Task: estimate the ML-HSE06 result for Mn3V3Cr6Ga3O22 [Cmc21].
Answer: electronic part of the relative permittivity (εel) 4.69

Q: What does ML-r2SCAN and HSE06 give for YNb3Se6 [P63/mcm]?
A: The electronic part of the relative permittivity (εel) is 12.4.

Q: What does ML-r2SCAN give for NaFe2AgHg4Se8 [Cc]?
A: The electronic contribution to the dielectric constant from r2SCAN is 10.1.

Task: estimate the ML-HSE06 result for K2ZrF6 [P-3m1].
Answer: electronic part of the relative permittivity (εel) 2.08

Task: estimate the ML-HSE06 result for LuOAt [P4/nmm].
Answer: electronic part of the relative permittivity (εel) 4.99

Task: estimate the ML-r2SCAN result for Tl4SnSe4 [Pnma].
Answer: electronic part of the relative permittivity (εel) 9.6

Q: What does ML-HSE06 give for TmOBr [P4/nmm]?
A: The electronic part of the relative permittivity (εel) is 3.94.

Task: estimate the ML-HSE06 result for Al2HfS5 [P-1].
Answer: electronic part of the relative permittivity (εel) 6.17

Task: estimate the ML-r2SCAN result for Tm4Zr3O12 [P-1].
Answer: electronic contribution to the dielectric constant from r2SCAN 4.24

Q: What does ML-r2SCAN give for Tl2MoO6 [C2/c]?
A: The electronic contribution to the dielectric constant from r2SCAN is 6.28.

Task: estimate the ML-r2SCAN result for Ca5CdO6 [C2/m].
Answer: electronic part of the relative permittivity (εel) 3.74

Task: estimate the ML-HSE06 result for K2Pt(OH)6 [P-3].
Answer: electronic part of the relative permittivity (εel) 2.84

Task: estimate the ML-HSE06 result for KVO3 [P4/nmm].
Answer: electronic part of the relative permittivity (εel) 3.05

Task: estimate the ML-HSE06 result for Cs3Au2Cl9 [P63/mmc].
Answer: electronic part of the relative permittivity (εel) 3.18

Q: What does ML-HSE06 give for NaTa3O8 [P21/c]?
A: The electronic part of the relative permittivity (εel) is 4.23.

Task: estimate the ML-r2SCAN result for LuWB4 [Pbam].
Answer: electronic part of the relative permittivity (εel) 30.1